Surrogate-model predictions

Task: estimate the estimated HSE06 result for Al on Hf's site next to interstitial Cu in monoclinic HfO2 [P21/c].
Answer: binding energy (positive if they attract) (Al_Hf(-1) + Cu_i(+1) → Al_Hf–Cu_i(0)) 1.07 eV